A fitted model's guesses for real and hypothetical materials (not calculations)

Compound	Symmetry	Theory	Hole effective mass [m_e]
Ba₆CuP₁₁Si₂	P4	ML-r²SCAN+rVV10	1.92
RbS₈Te₁₂Y₇	Pna2₁	ML-r²SCAN+rVV10	0.58
MnMo₂O₇	P6₃/m	ML-r²SCAN+U	16.5
CoP2O6	P21/c	ML-r²SCAN+U	16.0